Estimated by a model fitted to DFT

ZrO2 (P42/nmc), -1 state of mobile interstitial Au, tetragonal by surrogate r2SCAN => kinetic barrier to long-range diffusion 1.32 eV
wurtzite ZnO, Pt on interstitial sites in charge state +2 by ML-estimated r2SCAN => energy barrier for diffusion (excluding formation) 1.02 eV
4H-SiC, interstitial Hf atom [+1] by surrogate r2SCAN => long-range migration barrier 2.19 eV
CdTe (F-43m), interstitial Ti atom carrying total charge +4, zinc-blende by ML-predicted HSE06 => energy barrier for diffusion (excluding formation) 1.39 eV
Ge (Fd-3m), Ru on the Ge site paired with a Ge vacancy carrying total charge -2, diamond-cubic by surrogate r2SCAN => migration enthalpy 1.4 eV